Approximate values: calculated results with some random noise added.

Within approximate r2SCAN (VASP, unrelaxed, k points: 2), the shift in the Schottky barrier for electrons for the Si/amorphous Ti₀.₅₀Si₀.₅₀ interface (sample 26) with B in place of Si at site 2 of layer 2 (neighboring atoms: 1 Ti and 4 Si) comes to 0.23 eV.
Q: What is the approximate HSE06+SOC shift in the Schottky barrier for electrons for Ga for Si in plane 2 (site 1, with 4 Si as neighbours) at a contact of amorphous Ti0.50Si0.50 on Si, sample 23? A: 0.16 eV.
The approximate r2SCAN (VASP, relaxed, force limit: 0.01, spin orbit: False) result for the shift in the Schottky barrier for electrons of S_i in the a-Hf₀.₅₀Si₀.₅₀ layer of a contact to Si (site 3, coordination 1 Hf + 5 Si, sample 4) is about -0.07 eV.
For a substitutional phosphorus dopant at the a-Ti₀.₅₀(Si,Ge)0.50-on-Si₀.₅Ge₀.₅ contact (wide sample 3, atomic layer 4, Si site 2, neighbouring atoms: 1 Ge and 3 Si), approximate HSE06 (Ansatz, unrelaxed) gives the shift in the Schottky barrier for electrons as about -0.35 eV.
Here the shift in the Schottky barrier for electrons for B for Si in plane 5 (site 1, with 4 Si as neighbours) at a contact of amorphous Ti0.50Si0.50 on Si, wide sample 1 is given by approximate HSE06+SOC as about 0.49 eV.
For Se_Si in the film at the a-Ti₀.₅₀Si₀.₅₀/Si interface (sample 23, site 11, neighbors: 6 Ti, 3 Si), the shift in the Schottky barrier for electrons expected from approximate r2SCAN (VASP, relaxed) is about -0.06 eV.
Property: shift in the Schottky barrier for electrons; system: the Se-for-Ge substitution in the amorphous layer of the Ti₀.₅₀(Si,Ge)0.50/Si₀.₅Ge₀.₅ junction (wide sample 3, site 17, local environment: 5 Ti, 1 Ge, 3 Si); approximate r2SCAN (VASP, unrelaxed) value: about 0.1 eV.
The approximate HSE06 (VASP, unrelaxed, k points: 2) prediction for the shift in the Schottky barrier for electrons of P for Si in plane 1 (site 1, with 1 Ti, 1 Ge and 2 Si as neighbours) at a contact of amorphous Ti0.50(Si,Ge)0.50 on Si0.5Ge0.5, sample 3 is about -0.38 eV.
At the approximate r2SCAN (VASP, relaxed) level, the shift in the Schottky barrier for electrons for Al in a void of the film (site 1, with no as neighbours) at a contact of amorphous Ti0.50(Si,Ge)0.50 on Si0.5Ge0.5, sample 17 is about -0.32 eV.
Entry for P for Si in plane 1 (site 3, with 4 Ti and 2 Si as neighbours) at a contact of amorphous Ti0.50Si0.50 on Si, sample 7: approximate r2SCAN (Ansatz, on VASP's structure) shift in the Schottky barrier for electrons = about -0.08 eV.
The shift in the Schottky barrier for electrons for the Si/amorphous Ti₀.₅₀Si₀.₅₀ interface (sample 23) with Sb in place of Si at site 4 of layer 2 (neighboring atoms: 2 Ti and 3 Si), according to approximate r2SCAN (VASP, unrelaxed), is about -0.39 eV.
Result for a-Ti₀.₅₀Si₀.₅₀/Si (contact sample 6, dopant: B_Si, plane 4, site 1, NN: 4 Si), approximate r2SCAN (VASP, relaxed, k points: 4) level, shift in the Schottky barrier for electrons: about 0.61 eV.
The approximate r2SCAN (Ansatz, unrelaxed, k points: 4) number for the shift in the Schottky barrier for electrons of As_Si in the film at the a-Ti₀.₅₀Si₀.₅₀/Si interface (sample 1, site 9, neighbors: 6 Ti, 3 Si) is about 0.1 eV.
Approximate HSE06+SOC | Ga for Si in the film (site 4, with 6 Ti and 2 Si as neighbours) at a contact of amorphous Ti0.50Si0.50 on Si, sample 15 | shift in the Schottky barrier for electrons | -0.23 eV
The shift in the Schottky barrier for electrons obtained with approximate r2SCAN (VASP, relaxed, force limit: 0.01) for Sn_Si in the film at the a-Ti₀.₅₀Si₀.₅₀/Si interface (sample 23, site 3, neighbors: 5 Ti, 2 Si) is about 0.02 eV.
Within the approximate r2SCAN (VASP, relaxed) approximation, the shift in the Schottky barrier for electrons for the Si/amorphous Ti₀.₅₀Si₀.₅₀ interface (sample 6) with Ga in place of Si at site 2 of layer 1 (neighboring atoms: 2 Ti and 3 Si) takes the value about 0.0 eV.
The table lists the approximate r2SCAN (VASP, relaxed) shift in the Schottky barrier for electrons for Sn in a void of the film (site 1, with 1 Ti and 8 Si as neighbours) at a contact of amorphous Ti0.50Si0.50 on Si, sample 1 as about -0.04 eV.
For the shift in the Schottky barrier for electrons of the Al-for-Si substitution in layer 2 of a-Ti₀.₆₂(Si,Ge)0.38/Si₀.₅Ge₀.₅ interface sample 3 (site 1, NN: 1 Ge + 3 Si), approximate HSE06+SOC yields about 0.18 eV.
